Estimated by a model fitted to DFT

Crystal  Functional  Remark  Result
cubic ZrC (100) on tetragonal SnO2 (110)  estimated r2SCAN+rVV10  this method failed a lab check: work of separation  work per unit area to separate the interface into two free surfaces 1.46 J m-2
cubic perovskite RbCaF3 (100) on cubic MgSe2 (100)  estimated r2SCAN+rVV10  -  work per unit area to separate the interface into two free surfaces 0.56 J m-2
CsCl-type TbMg (100) on tetragonal MnAl (201)  estimated r2SCAN+rVV10  -  work per unit area to separate the interface into two free surfaces 2.78 J m-2
Pt(111) on TaC(001) (rock salt structure)  estimated r2SCAN+rVV10  this method has passed no lab check, and failed one on pairs that react  reversible work per unit area to separate the interface into two free surfaces 3.41 J m-2